Estimated by a model fitted to DFT

c-Si, zinc substituting for silicon paired with an extra, interstitial manganese atom by ML-predicted HSE06 (remark: shallow levels aren't counted) => transition level above valence band (0/-1) 1.13 eV
bixbyite In2O3, first-neighbour pair formed by the Hf-on-In substitution and the Te_O substitutional defect by estimated HSE06 (remark: shallow levels aren't counted) => +7/+5 level relative to the VBM 0.4 eV
wurtzite ZnO, substitutional Hf on the Zn sublattice paired with a Na interstitial by ML-predicted HSE06 (remark: shallow levels aren't counted) => +3/+2 thermodynamic level (from VBM) 2.51 eV
wurtzite GaN, Ag atom occupying a Ga site next to a S atom occupying a N site by ML-HSE06 (remark: shallow levels aren't counted) => ε(0/-1) − E_V 1.15 eV
rhombohedral LaAlO3, Ag on La's site next to a vacancy of Al by ML-HSE06 (remark: shallow levels aren't counted) => transition level above valence band (-1/-2) 1.33 eV
rutile TiO2, B at a site normally held by Ti and Fe on the Ti sublattice on neighbouring sites by ML-HSE06 (remark: shallow levels aren't counted) => (+1/0) level measured from the valence band maximum 0.63 eV
C in Fd-3m, first-neighbour pair formed by the Co-on-C substitution and N substituting for C by ML-predicted HSE06 (remark: shallow levels aren't counted) => E(-1/-2) − E_VBM 5.17 eV
baddeleyite-type HfO2, B_Hf-Co_i pair by ML-predicted HSE06 (remark: shallow levels aren't counted) => transition level for -2/-3 relative to the VBM 5.41 eV
HfZrO4 in Pc, Hf vacancy adjacent to a single Cd atom replacing Hf, an ordered alloy by ML-HSE06 (remark: shallow levels aren't counted) => transition level above valence band (0/-1) 1.26 eV
α-quartz SiO2, S in place of one O atom beside substitutional P on the O sublattice by ML-predicted HSE06 (remark: shallow levels aren't counted) => +2/+1 ionization level above the VBM 1.47 eV
monoclinic ZrO2, nearest-neighbor pair of a lithium interstitial and phosphorus on the oxygen site by ML-predicted HSE06 (remark: shallow levels aren't counted) => ε(+4/0) above the valence band maximum 2.34 eV
theta-Al2O3, first-neighbour pair formed by interstitial Be and the F_O substitutional defect by surrogate HSE06 (remark: shallow levels aren't counted) => energy of the +1/-1 transition above the valence band top 5.93 eV
wurtzite AlN in P63mc, complex of As replacing a N atom and K at an Al site by estimated HSE06 (remark: shallow levels aren't counted) => thermodynamic +3/+2 level above the valence band 1.15 eV
α-quartz GeO2 in P3121, 1NN complex of the S-on-O substitution with Sc on the Ge sublattice by ML-predicted HSE06 (remark: shallow levels aren't counted) => ε(+4/+3) above the valence band maximum 0.53 eV
3C-SiC, nearest-neighbor pair of substitutional Te on the C sublattice and substitutional Bi on the Si sublattice by ML-estimated HSE06 (remark: shallow levels aren't counted) => transition level above valence band (+2/+1) 2.05 eV
MgO in Fm-3m, Al on Mg's site next to Mg on O's site by estimated HSE06 (remark: shallow levels aren't counted) => E(0/-1) − E_VBM 4.62 eV